Task: estimate the ML-r2SCAN result for NiWBP metallic glass (atomic ratio Ni:W:B:P = 41:35:12:12) (remark: a learned potential made the glass).
Answer: density 12.8 g/cm³

Task: estimate the ML-DD-RSH-CAM result for In on Ga's site in MgInGaO4 (R3m) (remark: further charges may be stable).
Answer: transition level above valence band (0/-1) 5.5 eV

Q: What does ML-r²SCAN+rVV10 give for Sn$_4$Ni$_3$Ti$_2$O$_{15}$(013) surface (Pm) (from the bulk band edges)?
A: The ionization potential is 6.9 eV.

Q: What does ML-r²SCAN+rVV10 give for Ac2CdBr8 (C2/m)?
A: The hole mass is 2.3 m_e.